Surrogate-model predictions

Within ML-r²SCAN+rVV10, Cmcm HfGe2(010) on Fm-3m Ag(100) is found to have a work of separation of 2.2 J/m².
Within ML-r²SCAN+rVV10, the bcc tungsten(110)/YbIn(111) interface is found to have a work of separation of 2.99 J/m².